Estimates, from a fitted model

Slide 4: Ba3MnSb2S9 at a glance
ML-estimated dielectric constant: 10
Slide 4: Cu2PHSe4 at a glance
ML-estimated dielectric constant: 10
Slide 4: Al0.77In0.23N at a glance
ML-estimated dielectric constant: 10
Slide 4: Ba2EuBrO6 at a glance
ML-estimated dielectric constant: 15
Slide 4: LiNbTe2O9 at a glance
ML-estimated dielectric constant: 25
Slide 4: Cu2Hg2S3O12 at a glance
ML-estimated dielectric constant: 6.6
Slide 4: Sr4GdBi3O10 at a glance
ML-estimated dielectric constant: 20
Slide 4: LuPO3 at a glance
ML-estimated dielectric constant: 6.9